A fitted model's guesses for known or invented materials (not first-principles results).

ML-r²SCAN+rVV10 with HSE06 band edges run on R3m Ga3PO7(11-20) on R3m InSe(0001) finished: ΔE_v (film relative to the substrate) = -2.38 eV
ML-HSE06 + SOC run on interface of Al0.75Ga0.25As0.25Sb0.75 with InAs0.3125P0.6875 on InP(001) (remark: this method failed a lab check) finished: ΔE_c (second layer relative to the first layer) = -0.81 eV